Values estimated by a neural network for materials that may not exist (not first-principles results)

ML-HSE06 gives tetragonal Ge<sub>6</sub>Te<sub>3</sub>Se<sub>2</sub>O (space group P-4m2) an estimated electronic band gap of 0.2 eV.
ML-r2SCAN gives tetragonal Ni<sub>9</sub>ScSb<sub>2</sub> (space group P4/mmm) a compression modulus of 180 GPa.
ML-r2SCAN+rVV10 with HSE06 band edges gives the As(01-12)/1L-Sb<sub>2</sub>Te<sub>3</sub> contact (remark: this method failed a lab check) an electron injection barrier of 0.0 eV.
ML-r2SCAN gives tetragonal PtIrCd<sub>6</sub>Al<sub>4</sub>O<sub>16</sub> (space group P4<sub>1</sub>22) a m<sub>h</sub>* of 7 m0.
ML-r2SCAN with HSE06's shift gives amorphous Zn46Al25Sr16Li13 oxide (remark: a learned potential made the glass; this method failed a lab check) an estimated Tauc gap energy E<sub>T</sub> of 3.4 eV.
ML-r2SCAN+rVV10 predicts that triclinic C<sub>11</sub>H<sub>15</sub>AgF<sub>3</sub>O<sub>5</sub> (space group P-1) has a m<sub>h</sub>* of 14 m0.
ML-r2SCAN+rVV10 predicts that the (110) surface of NaGaSnS4 (space group I-4) has a surface energy of 0.5 J/m^2.
ML-r2SCAN+rVV10 gives the VSe<sub>2</sub>/1L-MoSSe (S side down) contact a rigid work of separation of 0.3 J/m^2.
an ML model of a dielectric-dependent hybrid + spin-orbit coupling gives the SrSnO<sub>3</sub>–Ba<sub>0.5</sub>Pb<sub>0.5</sub>Hf<sub>0.75</sub>Ti<sub>0.25</sub>O<sub>3</sub> heterointerface (substrate: PrScO<sub>3</sub>(001)) (remark: this method failed a lab check) a conduction band step from SrSnO<sub>3</sub> to Ba<sub>0.5</sub>Pb<sub>0.5</sub>Hf<sub>0.75</sub>Ti<sub>0.25</sub>O<sub>3</sub> of 0.5 eV.
ML-r2SCAN gives a (211)-oriented cubic N<sub>4</sub>Mn<sub>3</sub>Fe surface (space group Im-3m) a surface energy of 1.4 J/m^2.
ML-r2SCAN+rVV10 predicts that monolayer WSe2 on 1T-TaS2 has a rigid work of separation of 0.3 J/m^2.
ML-r2SCAN predicts that Y3Be6Si3Ni4Pt3 (space group I-4m2) has a compression modulus of 147 GPa.